Si0.62Y0.27La0.11OxNy glass (N/(N+O) = 0.36) | ML-r2SCAN (remark: a learned potential made the glass) | formation energy -2.54 eV/atom
Si0.95Na0.05OxNy glass (N/(N+O) = 0.16) | ML-r2SCAN+rVV10 (remark: a learned potential made the glass) | density 2.38 g/cm³